Neural-network predictions for known or invented materials.

ML-r2SCAN predicts that Zr3Au on AlN(10-10) has a specific interfacial energy of 1.43 J m-2. ML-r2SCAN gives CdS(000-1) contacted by Zr a specific interfacial energy of -2.10 J m-2.